Surrogate-model predictions

Formula  Method  Ideal work of separation [J m-2]
Ia-3 Mg3P2(110) on Pbam Pb3O4(100)  ML-predicted r2SCAN+rVV10  1.59
Y2C(0001) on a Be(0001) substrate  ML-predicted r2SCAN+rVV10  2.87
I4/mmm ZrH2(101) on Fm-3m CoSi2(110)  ML-predicted r2SCAN+rVV10  2.78
MoP(10-10) on a TaN(10-11) (P-6m2) substrate  ML-predicted r2SCAN+rVV10  3.78
RuAl(100) on an YPt2(110) substrate  ML-predicted r2SCAN+rVV10  3.82
Cu2ZnGeTe4(001) on a SrTiO3(100) substrate  ML-predicted r2SCAN+rVV10  0.92
TiTc(100) on a ZrSi(010) substrate  ML-predicted r2SCAN+rVV10  4.61
KLaO2(0001) on a MgPSe3(0001) substrate  ML-predicted r2SCAN+rVV10  0.25